These calculated values have been blurred a little, so none is exact

| Crystal | Case | Theory | Remark | Result |
|---|---|---|---|---|
| 4H-SiC | interstitial F immediately neighbouring the Cl_C substitutional defect | approximate HSE06 | - | binding energy of the complex formed via Cl_C(+3) + F_i(-1) → Cl_C–F_i(+2) 1.78 eV |
| α-quartz SiO2 | Al_Si-Ga_Si complex | approximate HSE06 | the host may rearrange around Al_Si–Ga_Si(+1) | pair binding energy at total charge +1 1.08 eV |